compound, theory, remark, bond length averaged over all bonds [Å]
(Al₂O₃)₀.₅₂₇(La₂O₃)₀.₂₀₅(ZrO₂)₀.₂₁₄(Bi₂O₃)₀.₀₅₄ glass, ML-r²SCAN+rVV10, a learned potential made the glass, 2.099
(TeO₂)₀.₇₃₄(La₂O₃)₀.₁₉(Al₂O₃)₀.₀₇₆ glass, ML-r²SCAN+rVV10, a learned potential made the glass, 2.190
glassy Fe₈₂Mo₆B₁₂ (at.%), ML-r2SCAN, a learned potential made the glass, 2.543
In₁₂Ge₁₅Te₈S₆₅ glass (at.%), ML-r²SCAN+rVV10, a learned potential made the glass, 2.380
(Ga₂O₃)₀.₇₈₆(GeO₂)₀.₂₁₄ glass, ML-r²SCAN+rVV10, a learned potential made the glass, 1.884
(ZnO)₀.₆₅₉(Al₂O₃)₀.₁₃₆(HfO₂)₀.₂₀₅ glass, ML-r²SCAN+rVV10, a learned potential made the glass, 1.968
Ba₀.₆₆Zr₀.₃₄O₀.₅₂₃N₀.₅₄₅ glass, ML-r²SCAN+rVV10, a learned potential made the glass, 2.614
(CaO)₀.₄₄(SiO₂)₀.₃₉(GeO₂)₀.₁₇ glass, ML-r²SCAN+rVV10, a learned potential made the glass, 2.062
(TiO₂)₀.₉₀₇(Y₂O₃)₀.₀₉₃ glass, ML-r²SCAN+rVV10, a learned potential made the glass, 2.024
(TiO₂)₀.₅(SiO₂)₀.₅ glass, ML-r²SCAN+rVV10, a learned potential made the glass, 1.759
Ge₁₁Si₆Se₈₃ glass (at.%), ML-r²SCAN+rVV10, a learned potential made the glass, 2.353
(HfO₂)₀.₅₆(SrO)₀.₂₈(CaO)₀.₁₆ glass, ML-r²SCAN+rVV10, a learned potential made the glass, 2.277
N₁₀Si₉₀ glass (ρ = 2.488 g/cm³), ML-r²SCAN+rVV10, a learned potential made the glass, 2.257
glassy Ca₃₃W₂₅Ni₂₃P₁₉ (at.%), ML-r2SCAN, a learned potential made the glass, 3.026
(ZrO₂)₀.₅₉₂(Y₂O₃)₀.₂₃₂(La₂O₃)₀.₁₇₆ glass, ML-r²SCAN+rVV10, a learned potential made the glass, 2.280
amorphous Cu92Nb8 oxide, ML-r²SCAN+rVV10, a learned potential made the glass, 2.086
glassy Co₆₅Ba₈B₂₇ (at.%), ML-r2SCAN, a learned potential made the glass, 2.505
glassy Co₆₁Nb₂₆Fe₁₃ (at.%), ML-r2SCAN, a learned potential made the glass, 2.638
As₂₄Te₃₇Se₃₉ glass (at.%), ML-r²SCAN+rVV10, a learned potential made the glass, 2.566
Al₀.₈₂Sc₀.₁₈O₁.₂₂₅N₀.₁₈₃ glass, ML-r²SCAN+rVV10, a learned potential made the glass, 1.883
amorphous Ge15Te77S8, ML-r²SCAN+rVV10, a learned potential made the glass, 2.685
amorphous Hf63Ta37 oxide, ML-r²SCAN+rVV10, a learned potential made the glass, 2.062
amorphous Ni46La54 at 2.413 g/cm³, ML-r²SCAN+rVV10, a learned potential made the glass, 2.827
Si₀.₄Al₀.₃₂Na₀.₂₈O₁.₁₄₁N₀.₁₈₆ glass, ML-r²SCAN+rVV10, a learned potential made the glass, 1.948
amorphous Ta66Hf21Si8B5, ML-r2SCAN, a learned potential made the glass, 2.971
(La₂O₃)₀.₃₂₁(HfO₂)₀.₅₀₇(Al₂O₃)₀.₁₇₂ glass, ML-r²SCAN+rVV10, a learned potential made the glass, 2.247
amorphous B20Si42N27H11 at 2.204 g/cm³, ML-r²SCAN+rVV10, a learned potential made the glass, 1.909
amorphous Zn60W28Ba12 oxide, ML-r²SCAN+rVV10, a learned potential made the glass, 2.093
"Zn₂₀B₄₅C₃₅ glass (at.%, ρ = 1.852 g/cm³)", ML-r²SCAN+rVV10, a learned potential made the glass, 1.792
(SiO₂)₀.₆₀₁(La₂O₃)₀.₁₆₁(Y₂O₃)₀.₁₃₃(Al₂O₃)₀.₁₀₅ glass, ML-r²SCAN+rVV10, a learned potential made the glass, 2.092
Ge₄₃As₂₂Te₃₅ glass (at.%), ML-r²SCAN+rVV10, a learned potential made the glass, 2.597
amorphous Ta77Cu23 oxide, ML-r²SCAN+rVV10, a learned potential made the glass, 1.995